These calculated values have been blurred a little, so none is exact

monoclinic hafnium oxide, complex of an interstitial copper atom and sulfur on the oxygen site (Cu$_{i}$–S$_{O}$); approximate DFT-HSE06 (remark: the host may rearrange around S_O–Cu_i(+8); S_O–Cu_i(+8) may not be converged; the host may rearrange around S_O(+6); S_O(+6) may not be converged; a level of S_O–Cu_i may be missing); pairing energy (positive if bound) for S$_{O}^{+6}$ + Cu$_{i}^{+2}$ -> (S$_{O}$–Cu$_{i}$)$^{+8}$: -2.52 eV